Output of a DFT surrogate for materials that may not exist (not simulated directly)

[ML-r²SCAN+rVV10] trigonal CaGdInCl6 in P-31c: electron mass (along c) = 21.4 m_e